Surrogate-model predictions

{"compound": "4H-SiC", "space_group": "P63mc", "system": "Be on C's site next to O on C's site", "method": "estimated HSE06", "E_bind (positive means attraction) for (Be_C-O_C)^{1-} from Be_C^{2-} + O_C^{1+} [eV]": 1.52}
{"compound": "polar orthorhombic hafnia", "space_group": "Pca21, #29", "system": "F-La pair (F_O–La_Hf)", "method": "estimated HSE06", "remark": "shallow levels aren't counted", "(0/2-) transition level above the valence band [eV]": 5.49}
{"compound": "sapphire (aluminum oxide)", "system": "La-Fe pair (La_Al–Fe_i)", "method": "ML-estimated HSE06", "E_bind (positive means attraction) for E_F at midgap [eV]": 0.26}
{"compound": "diamond cubic silicon", "space_group": "Fd-3m, #227", "system": "complex formed by a substitutional C atom and vanadium at an interstitial site", "method": "surrogate HSE06", "E_bind (positive means attraction) for (C_Si-vanadium_i)^{2+} from C_Si^{0} + vanadium_i^{2+} [eV]": -0.03}